compound; method; remark; modulus of elasticity [GPa]
a-Ti15.6Zr11.4La7.6O65.4; ML-r²SCAN+rVV10; a learned potential made the glass; 115
amorphous Sn82Zn9Al9 oxide; ML-r²SCAN+rVV10; a learned potential made the glass; 130
a-Ba16.7Ti14.8Si3.9Hf3.5O61.1; ML-r²SCAN+rVV10; a learned potential made the glass; 62
a-In23.6Al13.2Ga3.2O60; ML-r²SCAN+rVV10; a learned potential made the glass; 117
a-YSiH (atomic ratio Y:Si:H = 16:29:55, mass density 1.895 g cm⁻³); ML-r²SCAN+rVV10; a learned potential made the glass; 62
FeNbP amorphous alloy (atomic ratio Fe:Nb:P = 71:5:24); ML-r2SCAN; "a learned potential made the glass; the modulus is about 15% above a fully relaxed glass's"; 151
a-AgGeTeSe (atomic ratio Ag:Ge:Te:Se = 13:34:44:9); ML-r²SCAN+rVV10; a learned potential made the glass; 30.8
amorphous Al82Sr16Hf2 oxide; ML-r²SCAN+rVV10; a learned potential made the glass; 120
amorphous Ge33Ag30Te32Se5; ML-r²SCAN+rVV10; a learned potential made the glass; 38.9
a-Y38Ba8.3O30.6N23.1; ML-r²SCAN+rVV10; a learned potential made the glass; 80
NiYSi amorphous alloy (atomic ratio Ni:Y:Si = 88:8:4); ML-r2SCAN; "a learned potential made the glass; the modulus is about 15% above a fully relaxed glass's"; 115
amorphous Si46Co30P24 oxide; ML-r²SCAN+rVV10; a learned potential made the glass; 60
amorphous Si60Al40 oxide; ML-r²SCAN+rVV10; a learned potential made the glass; 82
amorphous La70Ga30 oxide; ML-r²SCAN+rVV10; a learned potential made the glass; 81
a-B22.8Al19.5O46.2N11.5; ML-r²SCAN+rVV10; a learned potential made the glass; 106
a-TaAsTe (atomic ratio Ta:As:Te = 31:4:65); ML-r²SCAN+rVV10; a learned potential made the glass; 33.0
a-GeAsSe (atomic ratio Ge:As:Se = 7:27:66); ML-r²SCAN+rVV10; a learned potential made the glass; 14.1
amorphous Fe66P24Ge10 oxide; ML-r²SCAN+rVV10; a learned potential made the glass; 70
a-Hf12.2La8.8Zr7.1Nb5.8O66.2; ML-r²SCAN+rVV10; a learned potential made the glass; 111
a-YAsSe (atomic ratio Y:As:Se = 31:40:29); ML-r²SCAN+rVV10; a learned potential made the glass; 50.6
a-C:H (96 at.% C and 4 at.% H, mass density 2.338 g cm⁻³); ML-r²SCAN+rVV10; a learned potential made the glass; 305
a-Si22.9Te5.8B5.5O65.8; ML-r²SCAN+rVV10; a learned potential made the glass; 51.0
amorphous Mg71Zn29 oxide; ML-r²SCAN+rVV10; a learned potential made the glass; 112
amorphous Sn45Zn31Mg24 oxide; ML-r²SCAN+rVV10; a learned potential made the glass; 121